Estimated by a model fitted to DFT

We ran surrogate HSE06 on one Be atom in an interstitial position paired with the Cl_Si substitutional defect at nearest-neighbour distance in 4H-SiC and found that its binding energy (positive if they attract) (Cl_Si(+1) + Be_i(0) → Cl_Si–Be_i(+1)) is 2.27 eV. We ran ML-predicted HSE06 on one O atom in an interstitial position in the first coordination shell of La at a site normally held by Hf in m-HfO2 and found that its binding energy (positive if they attract) (La_Hf(-1) + O_i(0) → La_Hf–O_i(-1)) is 0.58 eV. When Ga on Zr's site next to interstitial vanadium (V, which isn't a vacancy) in monoclinic ZrO2 in P21/c is calculated with ML-hybrid DFT (HSE06), the complex binding energy (energy cost of separating the pair) for Ga_Zr′ + vanadium_i′ ⇌ (Ga_Zr-vanadium_i)′′ is 0.71 eV.